W3Rh on amorphous HfO2
functional: ML-r²SCAN
remark: a learned potential made the glass
unrelaxed work of separation: 2.73 J/m²

tetragonal ordered MgSn0.5Ge0.5P2 (I-4, #82), substitutional Sb on the Sn site (Sb_Sn), growth conditions giving the lowest defect formation energy
functional: ML-r²SCAN with HSE06 band edges
remark: further charges may be stable
formation energy with Fermi level in mid gap: 1.06 eV

Ge2Se3 (Cmcm)
functional: ML-r²SCAN
electronic permittivity by r2SCAN: 7.38

orthorhombic Sc-Ni-Au compound ScNi5Au4 (Cmmm, #65), (010) surface
functional: ML-r²SCAN
work function: 4.88 eV

a-Ga0.6Si0.4O1.24N0.31/Si
functional: ML-r²SCAN with hybrid band edges
remark: a learned potential made the glass; this method failed a lab check
electron barrier: 0.43 eV

hexagonal dysprosium trihydroxide (Dy(OH)3) (P63/m, #176)
functional: ML-r²SCAN
hole mass: 1.17 m_e

LaPd3 in contact with ZnO(000-1)
functional: ML-r²SCAN with HSE06 band edges
remark: this method failed a lab check
electron barrier: -0.02 eV

K4NiAg2Sn (C2/m)
functional: ML-r²SCAN
plasma frequency: 1.95 eV

MgCl2(0001) grown on CuGaSe2(101)
functional: ML-r²SCAN+rVV10 with HSE06 band edges
valence offset (film less substrate): -3.46 eV

trigonal Mg9Ta2Nb6W8C3 (P3m1, #156)
functional: ML-r²SCAN
plasma energy in r2SCAN: 3.08 eV

monoclinic BaCuCrF7 (barium copper chromium fluoride) (Cc, #9)
functional: ML-r²SCAN+U
predicted band gap: 1.96 eV

tetragonal Cs3GdH6 (cesium gadolinium hydride) (I4/m, #87)
functional: ML-r²SCAN
predicted band gap: 2.85 eV

YBeAsO (P63/m)
functional: ML-r²SCAN
remark: without LO-TO splitting
top optical phonon: 790 cm⁻¹

monoclinic NdScCl3 (neodymium scandium chloride) (C2/m, #12)
functional: ML-r²SCAN+rVV10
energy of formation: -2.17 eV per atom

SiO2/HfO2 (amorphous, oxide dipole layer with Ta/Sc = 75/25)
functional: ML-r²SCAN
remark: a learned potential made the glass; this method failed a lab check; the HfO2 is largely crystalline
threshold shift: -0.119 V

monoclinic K2OsBr4F2 (C2/m, #12)
functional: ML-HSE
predicted band gap: 2.04 eV

InAs/Al0.375Ga0.625As heterojunction grown on GaAs(001)
functional: ML-HSE06 with spin–orbit coupling
remark: this method failed a lab check
electron barrier from the first layer into the second: 0.91 eV

Cu(100) contact to PbO(100)
functional: ML-r²SCAN+rVV10 with HSE06 band edges
remark: this method failed a lab check
electron barrier: 0.68 eV

DyZnAsO (P4/nmm)
functional: ML-HSE
remark: 4f levels left out
predicted band gap: 1.83 eV

In0.0625Al0.9375P/In0.1875Ga0.8125As heterojunction grown on AlAs0.75P0.25(001)
functional: ML-HSE06 with spin–orbit coupling
remark: this method failed a lab check
electron barrier from the first layer into the second: 0.09 eV

orthorhombic Sr-Pd-Pt compound Sr8Pd3Pt2 (Cmmm, #65)
functional: ML-r²SCAN
predicted band gap: 0.00 eV

rhombohedral AuRuF6 (gold ruthenium fluoride) (R-3, #148), (0001) surface, from the bulk band edges
functional: ML-r²SCAN+U
ionization potential: 7.44 eV

two-layer Pt2TlS3
functional: ML-r²SCAN+rVV10
remark: this method failed a lab check
work of separation: 0.486 J/m²

trigonal Ca2SnON2 (P-3m1, #164)
functional: ML-r²SCAN+U, with HSE06's ε∞
static permittivity: 19.6